| Formula | Symmetry | Method | Debye temperature θ_D [K] |
|---|---|---|---|
| orthorhombic CdIr3C28 | Cmmm | ML-DFT (r2SCAN) | 653 |
| tetragonal Cs2PtBr4 | P4/mmm | ML-r²SCAN+rVV10 | 116 |
| orthorhombic HfTa4B6 | Cmmm | ML-DFT (r2SCAN) | 619 |
| tetragonal TiAlV5 | P4/mmm | ML-DFT (r2SCAN) | 449 |
| triclinic C18H16MnF5O4 | P-1 | ML-r²SCAN+rVV10 | 284 |
| tetragonal Rb3TiF7 | P4/mbm | ML-DFT (r2SCAN) | 246 |
| K2SnAs2 | Ibam | ML-r²SCAN+rVV10 | 160 |
| Y6Si2SeSb3 | C2/m | ML-DFT (r2SCAN) | 303 |
| tetragonal KBrF4 | I4/mcm | ML-DFT (r2SCAN) | 221 |
| trigonal BiZrSe | P3m1 | ML-r²SCAN+rVV10 | 176 |
| MgV2F12 | P31c | ML-r²SCAN+U | 290 |
| Ba2Ca2Sb2O | P63/mmc | ML-r²SCAN+rVV10 | 268 |
| monoclinic GdAgH4WO3 | Cm | ML-DFT (r2SCAN) | 290 |
| cubic HfPtZn2 | Fm-3m | ML-DFT (r2SCAN) | 221 |
| orthorhombic NiGaZn | Imma | ML-DFT (r2SCAN) | 401 |
| La2Ni4ZnPd3 | P-4m2 | ML-DFT (r2SCAN) | 254 |
| tetragonal YPdRhGe2 | P4/nmm | ML-DFT (r2SCAN) | 299 |
| monoclinic Pb3Te4 | C2/m | ML-r²SCAN+rVV10 | 130 |
| Mn4O7F | P21 | ML-r²SCAN+U | 650 |
| tetragonal Mg14SbGa | P4/mmm | ML-DFT (r2SCAN) | 339 |
| hexagonal Cd3TeSe | P-6m2 | ML-DFT (r2SCAN) | 154 |
| monoclinic Mg4In3Ga2 | C2/m | ML-DFT (r2SCAN) | 219 |
| YbSc2N2 | I4/mmm | ML-DFT (r2SCAN) | 450 |
| orthorhombic LaNiSn3 | Pmn21 | ML-DFT (r2SCAN) | 260 |